Surrogate-model predictions

At the estimated DFT-HSE06 level, In on C's site next to Sn on C's site in C [Fd-3m] shows a complex binding energy ((In_C-Sn_C)⁺¹ formed from In_C⁺¹ + Sn_C⁰, > 0 is attractive) of 2.6 eV.
According to ML-predicted DFT-HSE06, Sr on Zn's site next to interstitial F in InGaZnO4 [P2/m] (an ordered alloy) has a complex binding energy (neutral defects, > 0 is attractive) of 0.67 eV.